Surrogate-model predictions

Crystal  Theory  Remark  Work of separation [J/m²]
FePt(100) on a BaZnF4(010) substrate  ML-estimated r2SCAN+rVV10  this method failed a lab check: work of separation  0.6
body-centered cubic W(100) on a Mo3B2(100) substrate  ML-estimated r2SCAN+rVV10  -  7.2